Machine-learning estimates, not calculations

Q: What does ML-r2SCAN+rVV10 give for hexagonal LaCu2 (10-10) on top of orthorhombic Si2N2O (110) (remark: this method failed a lab check: work of separation)?
A: The ideal work of separation is 2.36 J/m2.

Q: What does ML-r2SCAN+rVV10 give for rhombohedral RbLuSe2 (10-11) on top of orthorhombic ScAlN2 (010) [wurtzite (10-10)]?
A: The ideal work of separation is 0.7 J/m2.

Q: What does ML-r2SCAN+rVV10 give for cubic PdCu3 (100) on top of cubic SrO (100) (remark: this method failed a lab check: work of separation)?
A: The ideal work of separation is 1.1 J/m2.

Q: What does ML-r2SCAN+rVV10 give for cubic SrHg (100) on top of tetragonal TaAs (103)?
A: The ideal work of separation is 1.76 J/m2.

Task: estimate the ML-r2SCAN+rVV10 result for hcp Lu (10-10) on top of tetragonal CoGa3 (111).
Answer: ideal work of separation 3.11 J/m2

Task: estimate the ML-r2SCAN+rVV10 result for NaTl-type LiGa (100) on top of monoclinic TiO (20-1).
Answer: ideal work of separation 1.56 J/m2

Q: What does ML-r2SCAN+rVV10 give for trigonal SiTe2 (0001) on top of cubic MgAu (100)?
A: The ideal work of separation is 1.6 J/m2.

Q: What does ML-r2SCAN+rVV10 give for P42/mnm CoGa3(001) on Fm-3m VN(100)?
A: The ideal work of separation is 1.79 J/m2.

Task: estimate the ML-r2SCAN+rVV10 result for fcc Al (100) on top of C15 YPt2 (111).
Answer: ideal work of separation 3.58 J/m2

Task: estimate the ML-r2SCAN+rVV10 result for tetragonal Cu2ZnSiTe4 (110) on top of cubic ZnGa2O4 (110).
Answer: ideal work of separation 0.92 J/m2

Task: estimate the ML-r2SCAN+rVV10 result for delafossite PtCoO2 (0001) on top of orthorhombic AlGaN2 (100) [wurtzite (11-20)] (remark: this method failed a lab check: work of separation).
Answer: ideal work of separation 4.34 J/m2

Task: estimate the ML-r2SCAN+rVV10 result for monoclinic BaBiO3 (111) on top of antiperovskite Na3OCl (110).
Answer: ideal work of separation 1.02 J/m2

Task: estimate the ML-r2SCAN+rVV10 result for hexagonal BaAg5 (10-10) on top of orthorhombic PdSi (011).
Answer: ideal work of separation 2.09 J/m2

Task: estimate the ML-r2SCAN+rVV10 result for tetragonal V8N (100) on top of orthorhombic ScGe2 (021).
Answer: ideal work of separation 3.8 J/m2

Q: What does ML-r2SCAN+rVV10 give for Fd-3m YIr2(110) on Pnma Sb2S3(101) (remark: this method failed a lab check: work of separation)?
A: The ideal work of separation is 2.37 J/m2.

Task: estimate the ML-r2SCAN+rVV10 result for hcp Os (10-11) on top of bcc K (100).
Answer: ideal work of separation 1.38 J/m2

Task: estimate the ML-r2SCAN+rVV10 result for orthorhombic CuTe (001) on top of trigonal Te (10-10) (remark: this method failed a lab check: work of separation).
Answer: ideal work of separation 0.26 J/m2

Q: What does ML-r2SCAN+rVV10 give for P63/mmc Ti2InN(0001) on Fm-3m Co2FeSi(111)?
A: The ideal work of separation is 5.3 J/m2.

Task: estimate the ML-r2SCAN+rVV10 result for rock-salt HgPo (100) on top of cubic Lu2O3 (100) (remark: this method failed a lab check: work of separation).
Answer: ideal work of separation 0.92 J/m2

Task: estimate the ML-r2SCAN+rVV10 result for I4/mmm Bi2O2Se(112) on I4/mmm BaO2(110).
Answer: ideal work of separation 0.59 J/m2

Task: estimate the ML-r2SCAN+rVV10 result for hexagonal MgB2 (10-11) on top of orthorhombic Co2Si (001).
Answer: ideal work of separation 3.17 J/m2

Task: estimate the ML-r2SCAN+rVV10 result for cubic AuZn (100) on top of B27-TiB (001).
Answer: ideal work of separation 3.72 J/m2

Q: What does ML-r2SCAN+rVV10 give for Fm-3m HfC(100) on P4/nmm AgLaOS(001) (remark: this method failed a lab check: work of separation)?
A: The ideal work of separation is 1.43 J/m2.

Q: What does ML-r2SCAN+rVV10 give for Fm-3m Au(100) on P63/mmc Cr2AlC(10-10)?
A: The ideal work of separation is 2.02 J/m2.